Surrogate-model predictions

ML-HSE06 gives the first-neighbour pair formed by a single Ni interstitial and Sb on the C sublattice in C (space group Fd-3m) a charge-conserving binding energy for Sb_C(+1) + Ni_i(-1) + e⁻ → Sb_C–Ni_i(-1) of 2.17 eV.